{"formula": "Tb₄IrNO₉", "sg": "Pnma", "xc": "ML-DFT (r2SCAN)", "hole effective mass along c [m_0]": 11.8}
{"formula": "Zr₃CoPtPdZn₃", "sg": "Pmm2", "xc": "ML-DFT (r2SCAN)", "longitudinal speed of sound [km s⁻¹]": 4.70}